Machine-learning estimates, not calculations

At the surrogate r²SCAN+rVV10 level, Im-3 IrAs3(110) on Pc Ag2ZnSiO4(010) shows an ideal work of separation of 1.26 J m-2.
According to surrogate r²SCAN+rVV10, Pm-3m TmMg(100) on F-43m GaP(110) (remark: this method failed a lab check: work of separation) has an ideal work of separation of 2.57 J m-2.
At the surrogate r²SCAN+rVV10 level, Fm-3m Ca(111) on Cmc21 MoP2(010) shows an ideal work of separation of 2.31 J m-2.
According to surrogate r²SCAN+rVV10, Sn₂S₃(001) (Pnma) with a Te₂SO₇(110) (Pmn2₁) overlayer has an ideal work of separation of 0.27 J m-2.
At the surrogate r²SCAN+rVV10 level, MgTe₂(110) (Pa3̄) with a Nb₃Se₄(101̄0) (P6₃/m) overlayer (remark: this method failed a lab check: work of separation) shows an ideal work of separation of 1.2 J m-2.
At the surrogate r²SCAN+rVV10 level, I41/amd Sn(110) on Fm-3m HoTe(100) shows an ideal work of separation of 1.22 J m-2.
At the surrogate r²SCAN+rVV10 level, CuAl₂(101) (I4/mcm) with a NbGe₂(101̄1) (P6₂22) overlayer shows an ideal work of separation of 2.58 J m-2.
At the surrogate r²SCAN+rVV10 level, La₂BiO₂(101) (I4/mmm) with a Fe(100) (Im3̄m) overlayer shows an ideal work of separation of 1.61 J m-2.
According to surrogate r²SCAN+rVV10, CdBr₂(0001) (P6₃mc) [4H polytype] with a Ti₃O(101̄0) (P3̄1c) overlayer (remark: this method failed a lab check: work of separation) has an ideal work of separation of 1.16 J m-2.
At the surrogate r²SCAN+rVV10 level, MgS(100) (Fm3̄m) with a Sr₃Sn₂O₇(100) (Cmcm) overlayer shows an ideal work of separation of 0.64 J m-2.
According to surrogate r²SCAN+rVV10, Mg₂Si(110) (Fm3̄m) with a ZnSnSb₂(110) (I4̄2d) overlayer has an ideal work of separation of 1.49 J m-2.
At the surrogate r²SCAN+rVV10 level, Ti₅Al₂C₃(0001) (R3̄m) with a LaRu₂(111) (Fd3̄m) overlayer shows an ideal work of separation of 3.01 J m-2.
According to surrogate r²SCAN+rVV10, Ni₃B(010) (Pnma) with a VB(111) (Cmcm) overlayer has an ideal work of separation of 5.44 J m-2.
According to surrogate r²SCAN+rVV10, Pm-3m VIr3(110) on Pm-3m ScPt3(100) has an ideal work of separation of 4.99 J m-2.
At the surrogate r²SCAN+rVV10 level, Pb(001) on a ruthenium diboride-structured RuB₂(110) substrate (remark: this method has passed no lab check, and failed one on pairs that react) shows an ideal work of separation of 1.6 J m-2.
According to surrogate r²SCAN+rVV10, Li₂O(111) (Fm3̄m) with a Sn(100) (I4₁/amd) overlayer (remark: this method failed a lab check: work of separation) has an ideal work of separation of 0.42 J m-2.
According to surrogate r²SCAN+rVV10, Ir₂P(111) (Fm3̄m) with a NdCd(110) (Pm3̄m) overlayer has an ideal work of separation of 3.29 J m-2.
According to surrogate r²SCAN+rVV10, R-3m LaCuO2(11-20) on F-43m AlAs(110) has an ideal work of separation of 1.1 J m-2.
According to surrogate r²SCAN+rVV10, ZnAl₂S₄(111) (Fd3̄m) with a KSmS₂(0001) (R3̄m) overlayer has an ideal work of separation of 0.92 J m-2.
According to surrogate r²SCAN+rVV10, Ir(001) on an Al-ended 211 MAX-structured V₂AlC(0001) substrate (remark: this method has passed no lab check, and failed one on pairs that react) has an ideal work of separation of 5.46 J m-2.
According to surrogate r²SCAN+rVV10, TiAl(101) on Cu2O(111) (cuprite structure) (remark: this method failed a lab check: a work of adhesion's change between two substrates) has an ideal work of separation of 3.06 J m-2.
At the surrogate r²SCAN+rVV10 level, P3121 IrGe4(10-11) on Pnnm Ti2Se(010) shows an ideal work of separation of 2.46 J m-2.
At the surrogate r²SCAN+rVV10 level, ZnGeAs₂(110) (I4̄2d) with a CuGaSe₂(110) (I4̄2d) overlayer shows an ideal work of separation of 1.36 J m-2.
According to surrogate r²SCAN+rVV10, WB₂(0001) (P6₃/mmc) with a Pd₇Se₄(110) (P2₁2₁2) overlayer has an ideal work of separation of 4.04 J m-2.